Learned estimates of DFT results

ML-r2SCAN+rVV10 with HSE06 band edges predicts that a vacant tungsten site (Vac_W) in WSeO (space group No. 164) (under the most favorable growth conditions for the defect) (remark: further charges may be stable) has an E_form (E_F at midgap) of 4.35 eV.

ML-r2SCAN+rVV10 predicts that C₄H₁₃Na₅O₁₆V₂ (space group No. 7) has a hole effective mass m_h* of 24.8 m_e.